Estimated by a model fitted to DFT

zincblende SiGe (F-43m, cubic), (V<sub>Si</sub> + Sn<sub>Ge</sub>) complex, ordered arrangement of the alloy atoms / ML-HSE06 (remark: shallow levels aren't counted) / transition level above valence band (-1/-2) 0.81 eV
tetragonal ZrO<sub>2</sub> (P4<sub>2</sub>/nmc, tetragonal), interstitial Pt (Pt<sub>i</sub>) diffusion, q=+2 / ML-r2SCAN / migration barrier 1.94 eV